{"compound": "Ac3Zr2Mn3Ru3O21", "space_group": "P-1", "method": "ML-r²SCAN", "ionic contribution to the dielectric constant": 16.3}
{"compound": "Ca2CdSeS2", "space_group": "P2_1/c", "method": "ML-r2SCAN and r2SCAN+rVV10", "ionic contribution to the dielectric constant": 7.4}
{"compound": "Na23Nb8O32", "space_group": "Cm", "method": "ML-r²SCAN", "ionic contribution to the dielectric constant": 8.9}
{"compound": "Mg5Au2O8", "space_group": "I4/mmm", "method": "ML-r²SCAN", "ionic contribution to the dielectric constant": 6.5}
{"compound": "GdRuO4", "space_group": "P-1", "method": "ML-r2SCAN and HSE06", "ionic contribution to the dielectric constant": 23.5}
{"compound": "CsLiCl2", "space_group": "C2/c", "method": "ML-r2SCAN and r2SCAN+rVV10", "ionic contribution to the dielectric constant": 3.42}
{"compound": "Y2O2(SO4)", "space_group": "I41/acd", "method": "ML-r²SCAN", "ionic contribution to the dielectric constant": 9.4}
{"compound": "Ba2Ti6In3Sb3Pt8", "space_group": "P-1", "method": "ML-r²SCAN", "ionic contribution to the dielectric constant": 8.0}
{"compound": "lithium gallium telluride", "space_group": "I-42d", "method": "ML-r2SCAN and r2SCAN+rVV10", "ionic contribution to the dielectric constant": 2.34}
{"compound": "SrBiS(AsS4)", "space_group": "P-1", "method": "ML-r²SCAN", "ionic contribution to the dielectric constant": 11.7}
{"compound": "Na2LiScO3", "space_group": "Cmcm", "method": "ML-r²SCAN", "ionic contribution to the dielectric constant": 10.0}
{"compound": "Zr3Ti2Se9S6", "space_group": "Pban", "method": "ML-r2SCAN and r2SCAN+rVV10", "ionic contribution to the dielectric constant": 3.90}